Calculated results with some random noise added

cubic CaF2, Na on Ca's site next to Na on Ca's site / approximate HSE06 / pair binding energy for a Fermi level at the conduction band's bottom: -0.86 eV